At the ML-r2SCAN+rVV10 level, a (0 1 0) slab of KOH·4H2O (No. 14) shows a surface energy of 0.32 J/m2.
According to ML-r²SCAN, GaTi3C (No. 127) has an energy of formation of -0.71 eV/atom.